Wherever a method is named below, the value is a machine-learned estimate of what it would give, not a calculation or measurement. Some random noise has been added.

Using surrogate r2SCAN, we find that the best-site segregation energy for interstitial Al at the plane of contact between Ga and Si(110) (remark: an idealized interface) is about -2.4 eV.
Within the surrogate r2SCAN approximation, the segregation energy (energy change on moving the dopant from inside the semiconductor to its most stable interface site) for Sb at a site normally held by Si at the junction of YSe and Si(001) (remark: an idealized interface) takes the value about -1.0 eV.
The surrogate r2SCAN value of the dopant segregation energy (best interface site relative to the semiconductor interior, negative if the interface is preferred) for the Au_i defect at the Si(111) face beneath a layer of Pd5B2 (remark: an idealized interface) is about -2.1 eV.
The dopant segregation energy (positive if the dopant prefers the semiconductor interior to every interface site) obtained with surrogate r2SCAN for the Ni3Ge/SiGe(001) heterointerface hosting substitutional Al on the Si site (remark: an idealized interface) is about -1.06 eV.
